Compound & Space group & Case & Method & Result \\
\hline
Li3Zr8N12 & Cmmm & - & ML-r²SCAN & Debye temperature from the first moment of the phonon density of states 700 K \\
HfTi7Co8O28 & C2 & - & ML-r2SCAN+U & mean atomic volume 10.5 Å3/atom \\
CsDyHgTe3 & Cmcm & - & ML-r2SCAN+rVV10 & DFT+SOC formation energy -1.20 eV per atom \\
CaTa2O6 & Pbcn & at 300 K & ML-r²SCAN & percentage of the inverse lifetime of heat-carrying phonons due to four-phonon collisions 4.22 \\
Ta4Rh3 & P6/mmm & - & ML-r²SCAN & interband ε2 at 5 eV 11.6 \\
Sc3P & I-4 & - & ML-r²SCAN & predicted SOC-corrected band gap 0.00 eV \\
NaInF4 & P21/c & - & ML-r²SCAN & D_calc 4.18 g/cm^3 \\
Ca3Ga3Ge2SbO14 & P-3 & neutral Sb-site vacancy, Sb-rich limit & ML-r²SCAN & Δμ_tot 0.97 Bohr magnetons \\
Sc2Ru5ZnFe2 & P4/mbm & - & ML-r²SCAN & Fermi velocity vF (rms) 2.62 ×10⁵ m/s \\
CsNdS2 & P63/mmc & - & ML-r²SCAN & n-type DOS effective mass 1.21 m0 \\
Lu3Ti2Nb2BiO15 & P21 & at a temperature of 300 K & ML-r²SCAN & percentage of the inverse lifetime of heat-carrying phonons due to four-phonon collisions 13.1 \\
TiO2(112) (I41/amd)/tetragonal BiOCl(001) interface & - & - & ML-r2SCAN+rVV10 with HSE06 band edges & ΔEc (film relative to the substrate) -0.07 eV \\